Estimates for ideal, clean interfaces

Ni(111) grown on TiRu(100) by ML-estimated r2SCAN+rVV10 -> work of separation 5.08 J/m²
Mg(0001) on YAlO3(001) (orthorhombic perovskite structure) by ML-estimated r2SCAN+rVV10 (remark: this method failed a lab check: a work of adhesion's change between two substrates) -> work of separation 1.05 J/m²
Im-3m Li(110) on Pnma IrGe(011) by ML-estimated r2SCAN+rVV10 -> work of separation 2.58 J/m²
CuBS2(103) grown on RuAl2(111) by ML-estimated r2SCAN+rVV10 -> work of separation 1.93 J/m²